Task: estimate the ML-r²SCAN, quasi-harmonic to first order result for Ru2FeGa in Fm-3m.
Answer: αV/3 at 300 K (r2SCAN) 8.2 10⁻⁶/K

Task: estimate the ML-r²SCAN result for Cd8HgPd14Pb7 in C2/m.
Answer: αV/3 at 300 K 18.5 10⁻⁶/K

Q: What does ML-r²SCAN+rVV10, quasi-harmonic to first order give for Sc8Tl8Rh9Se6S6 in P42/m?
A: The αV/3 at 300 K (r2SCAN) is 12.9 10⁻⁶/K.

Q: What does ML-r²SCAN, quasi-harmonic to first order give for PmMg4Ga5HgPd5 in F-43m?
A: The αV/3 at 300 K (r2SCAN) is 16.5 10⁻⁶/K.

Task: estimate the ML-r²SCAN, quasi-harmonic to first order result for SrLaFe3O7 in Cmm2.
Answer: αV/3 at 300 K (r2SCAN) 8.5 10⁻⁶/K

Q: What does ML-r²SCAN, quasi-harmonic to first order give for ordered Ge0.025Si0.975C in P3m1?
A: The αV/3 at 300 K (r2SCAN) is 2.5 10⁻⁶/K.

Task: estimate the ML-r²SCAN, quasi-harmonic to first order result for Rh3Ni2 in I4/mmm.
Answer: αV/3 at 300 K (r2SCAN) 10.2 10⁻⁶/K

Task: estimate the ML-r²SCAN result for NbSi in I41/amd.
Answer: αV/3 at 300 K 7.0 10⁻⁶/K

Task: estimate the ML-r²SCAN result for Sc7Ni5B17 in P6/mmm.
Answer: αV/3 at 300 K 7.5 10⁻⁶/K

Q: What does ML-r²SCAN, quasi-harmonic to first order give for ZnMn2O3 in I-4m2?
A: The αV/3 at 300 K (r2SCAN) is 3.6 10⁻⁶/K.

Task: estimate the ML-r²SCAN, quasi-harmonic to first order result for CaMg2N2 in I4/mcm.
Answer: αV/3 at 300 K (r2SCAN) 12.0 10⁻⁶/K

Task: estimate the ML-r²SCAN result for Mg5Ga5Sn4B6 in Pmn21.
Answer: αV/3 at 300 K 13.1 10⁻⁶/K